formula  symmetry  functional  remark  result
amorphous Hf77Lu9Zr8Ta6 oxide  -  ML-r2SCAN+rVV10  a learned potential made the glass  density 9.11 g/cm³
Bi7Cu4S12  #12  ML-r²SCAN  -  resistivity at 300 K 161 μΩ cm
Nb2Co2TaSn  #122  ML-GW (G0W0@r2SCAN)  -  estimated band gap 0.55 eV
F-43m AlAs(111)A on Pm-3m ZrRu(110)  -  ML-r2SCAN+rVV10  this method failed a lab check  work of separation 2.66 J/m²
Zr4GeC2Sb  P-6m2  ML-r²SCAN  -  shear modulus 76 GPa
CaYPd5Ge2  #123  ML-r²SCAN  -  formation energy -0.77 eV per atom
BaAuIn2Si  I4mm  ML-r²SCAN  -  shear modulus 32.7 GPa
ErAu2 on AlGaN2(000-1)  -  ML-r2SCAN with HSE06 band edges  this method failed a lab check; 4f levels left out  electron barrier 2.02 eV
TiN (001)/ZnTiO3 (10−14) interface  -  ML-r2SCAN+rVV10  this method failed a lab check  work of separation 1.32 J/m²
Ta3Ga2CoNi2B  #146  ML-r²SCAN  -  plasma frequency 1.71 eV
Hf6IrSe2  P-62m  ML-HSE  -  estimated band gap 0.00 eV
Pd5B2 on ZnSe(110)  -  ML-r²SCAN  -  interface energy 0.96 J/m²